Estimated by a model fitted to DFT

Ir$_{4}$Si$_{5}$(100) [P2$_{1}$/m] with a MoTe$_{2}$(001) [P2$_{1}$/m] overlayer; surrogate r2SCAN+rVV10; work of separation W$_{sep}$: 1.23 J m-2
F-43m LiZnN(110) on Pmc21 ScAlN2(110) [wurtzite (10-10)]; surrogate r2SCAN+rVV10; work of separation W$_{sep}$: 2.37 J m-2